# Approximate values from a learned model for possibly hypothetical materials (not calculations)

1. ErRhO3 (space group Ibca): ML-r2SCAN+U and HSE06 electronic contribution to the dielectric constant 5.6
2. In0.125Ga0.875As0.8125P0.1875/GaSb0.625As0.375 on a (001) InP substrate: ML-HSE06 with spin–orbit coupling (remark: this method failed a lab check) valence band offset of In0.125Ga0.875As0.8125P0.1875 with respect to GaAs0.375Sb0.625 -0.4 eV
3. 1L-MoTe2/Ag(100) interface: ML-r2SCAN+rVV10 with HSE06 band edges (remark: this method failed a lab check) electron Schottky barrier 0.5 eV
4. HfTi2O6 (space group C2/c): ML-r2SCAN meta-GGA ΔHf -3.5 eV per atom
5. CsKHfTe3 (space group C2/c): ML-r2SCAN meta-GGA electronic contribution to the dielectric constant from r2SCAN 5.1
6. NaCaBiC4 (space group Pnma), (210) facet: ML-r2SCAN meta-GGA surface energy γ 0.4 J/m2
7. WIr3/ZnTe(001): ML-r2SCAN with HSE06 band edges (remark: this method failed a lab check) electron Schottky barrier 1.5 eV
8. CeHSe (space group I41md), (110) facet: ML-r2SCAN+D4 ionization potential (IP) 3.5 eV
9. Mn2FeO3 (space group I-4m2), (103) facet, from the bulk band edges: ML-r2SCAN+U ionization potential (IP) 4.1 eV
10. melt-quenched amorphous Ge–As–Te–Se (27 at.% Ge, 36 at.% As, 17 at.% Te and 20 at.% Se): ML-r2SCAN meta-GGA (remark: a learned potential made the glass) static dielectric constant ε0 17
11. Sr2SiO4 (space group Imma): ML-r2SCAN meta-GGA (remark: without LO-TO splitting) ω_max(Γ) 968 cm^-1
12. KVO3 (space group Pnma): ML-r2SCAN+U modulus of elasticity in shear 15 GPa
13. Cd0.6875Hg0.3125S/Al0.75In0.25As on a (001) InP substrate: ML-HSE06 with spin–orbit coupling (remark: this method failed a lab check) conduction band offset of In0.25Al0.75As with respect to Hg0.3125Cd0.6875S 1.1 eV
14. melt-quenched amorphous Ir–N (94 at.% Ir and 6 at.% N, 2.375 g/cc): ML-r2SCAN+rVV10 (remark: a learned potential made the glass) energy of formation ΔEf 0.3 eV per atom
15. Sc2Sb/O-terminated diamond(001): ML-r2SCAN with HSE06 band edges (remark: this method failed a lab check) electron Schottky barrier 3.1 eV
16. Ta3N2 (space group P31m): ML-DFT (PBEsol) room-temperature resistivity 40 uOhm cm